Formula, Space group, System, Theory, Remark, Result
RaGe6ON8, Imm2, N vacancy, ML-HSE06, further charges may be stable, (0/+1) donor level above the valence band 2.73 eV
CoOs on amorphous Al2O3, -, -, ML-r2SCAN, a learned potential made the glass; this method failed a lab check, effective work function 4.58 eV